Values estimated by a neural network for real and hypothetical materials:

Calculations on Ti5ZnAs3 in P63/mcm with ML-r2SCAN (remark: probably metallic, and in good metals electrons carry most of the heat) yield a minimal lattice thermal conductivity (k_min) of 1.25 W m⁻¹ K⁻¹.